# Learned estimates of DFT results

Crystal; Space group; Case; Method; Remark; Result
MoSi2(001) (molybdenum disilicide structure)/Ir(001) interface; -; -; ML-r2SCAN+rVV10; this method failed a lab check; reversible work per unit area to separate the interface into two free surfaces 5.54 J/m²
AgUS3; R3c; -; ML-HSE06; -; clamped-ion dielectric permittivity ε(∞) 8.9
PbSr2B6O12; R-3c; at 300 K; ML-r2SCAN; -; lattice thermal conductivity κl in the absence of isotopic disorder 1.21 W/m·K
crystalline GaSrN2 on amorphous Al2O3; -; -; ML-r2SCAN; "a learned potential made the glass; this method failed a lab check"; effective work function 3.64 eV
Cu2WS4; I-42m; Co on Cu's site; ML-r2SCAN+rVV10 with HSE06 band edges; further charges may be stable; acceptor ionization energy (0/-) 2.13 eV
TaHfP3; Pnma; (102) face; ML-r2SCAN; -; surface energy σ 1.15 J/m²
cubic antiperovskite BiSr3N; -; germanium incorporated on the bismuth sublattice; ML-r2SCAN+rVV10 with HSE06 band edges; further charges may be stable; acceptor ionization energy (0/-) 0.22 eV
ZrSi3; P6_3/mmc; Si–Zr exchange defect, charge: 0; ML-r2SCAN; -; antisite pair formation energy (nearby sites) 2.97 eV
zinc tin nitride; I-42d; aluminum incorporated on the tin sublattice; ML-r2SCAN with HSE06 band edges; further charges may be stable; acceptor ionization energy (0/-) 0.04 eV
amorphous Y2O3-P2O5 (molar ratio 92:8); -; -; ML-r2SCAN+rVV10; a learned potential made the glass; energy of formation ΔEf -3.75 eV/atom
amorphous Ta2O5-P2O5-SiO2 (molar ratio 73.6:15.1:11.3); -; -; ML-r2SCAN+rVV10; a learned potential made the glass; mass per unit volume 6.28 g/cc
Co2SrGe2; I4/mmm; (001) face; ML-r2SCAN; -; meta-GGA (r2SCAN) adsorption energy for *S -1.97 eV
HoOs3B2; P6/mmm; -; ML-r2SCAN; -; shear modulus 131 GPa
PbHfO3/K0.5Ag0.5SbO3 on BaTiO3(001); -; -; an ML model of a dielectric-dependent hybrid with spin–orbit coupling; this method failed a lab check; conduction band offset Ec(K0.5Ag0.5SbO3) − Ec(PbHfO3) -2.38 eV
Sr2P2O7; C2/m; Cl on O's site; ML-HSE06; further charges may be stable; trap level Et − Ev (+/0) 4.34 eV
Ba2NiOsO6; Fm-3m; -; ML-PBEsol; -; resistivity ρ at 300 K 98 μΩ cm